Properties predicted by machine learning (not simulated directly):

Task: estimate the ML-r2SCAN result for the Rh-Ir-Cu-Ga compound RhIrCuGa (F-43m).
Answer: formation energy -0.28 eV per atom

Q: What does ML-r2SCANh give for the barium calcium molybdenum oxide Ba15CaMo8O40 (P1)?
A: The formation energy is -2.79 eV per atom.

Q: What does ML-r2SCAN give for the Y-Fe-Pd compound Y2Fe3Pd (R-3m)?
A: The formation energy is -0.19 eV per atom.

Q: What does ML-PBEsol give for the Ba-Ag-Ga compound BaAg4Ga2 (Cmmm)?
A: The formation energy is -0.21 eV per atom.

Q: What does ML-r2SCAN+rVV10 give for Ba6RhBi2 (P21/c)?
A: The formation energy is -0.72 eV per atom.

Q: What does ML-r2SCAN+U give for the lithium chromium molybdenum oxide LiCrMo2O8 (P-1)?
A: The formation energy is -2.11 eV per atom.

Task: estimate the ML-r2SCAN+rVV10 result for Y4As2PTe (P2/m).
Answer: formation energy -1.83 eV per atom

Task: estimate the ML-r2SCAN+rVV10 result for the Tl-In-Pd compound TlIn2Pd3 (P-3m1).
Answer: formation energy -0.41 eV per atom

Q: What does ML-r2SCAN+rVV10 give for the Ag-Ca-Pd compound Ag3CaPd2 (C2/m)?
A: The formation energy is -0.29 eV per atom.

Task: estimate the ML-r2SCAN+U result for the lanthanum manganese tin oxide La2MnSnO6 (R-3).
Answer: formation energy -2.94 eV per atom

Task: estimate the ML-r2SCAN result for the potassium cerium fluoride K3CeF7 (P42/n).
Answer: formation energy -3.54 eV per atom

Task: estimate the ML-r2SCAN result for the Ni-Co-Ru compound NiCo4Ru (F-43m).
Answer: formation energy 0.12 eV per atom

Q: What does ML-HSE06 give for Zn2LiBSe4 (Pmc21)?
A: The formation energy is -0.77 eV per atom.

Q: What does ML-r2SCAN give for the Mg-Co-Pd compound MgCo6Pd4 (P-6m2)?
A: The formation energy is 0.00 eV per atom.

Task: estimate the ML-HSE06+D3 result for In2BaGeTeS5 (P31).
Answer: formation energy -0.92 eV per atom

Q: What does ML-r2SCAN give for the barium mercury molybdenum oxide Ba2HgMoO6 (I4/m)?
A: The formation energy is -2.28 eV per atom.

Q: What does ML-r2SCAN+U give for the magnesium vanadium gallium oxide MgV4GaO10 (P312)?
A: The formation energy is -2.46 eV per atom.

Task: estimate the ML-r2SCAN result for the titanium telluride Ti12Te7 (P-6).
Answer: formation energy -0.56 eV per atom

Q: What does ML-r2SCANh give for LiHoSe2 (R-3m)?
A: The formation energy is -2.02 eV per atom.

Task: estimate the ML-r2SCAN+U result for the gallium zirconium tantalum oxide GaZr2TaO8 (I-4).
Answer: formation energy -3.28 eV per atom

Q: What does ML-r2SCAN give for the magnesium manganese antimonide MgMnSb (Pnma)?
A: The formation energy is -0.27 eV per atom.

Task: estimate the ML-r2SCAN+rVV10 result for the sodium actinium sulfide NaAcS2 (I41/amd).
Answer: formation energy -2.12 eV per atom

Q: What does ML-r2SCAN+rVV10 give for C18H13ClN2O2 (P-1)?
A: The formation energy is -0.09 eV per atom.

Task: estimate the ML-r2SCAN+U result for CsTa(O2)2 (I41/a).
Answer: formation energy -2.35 eV per atom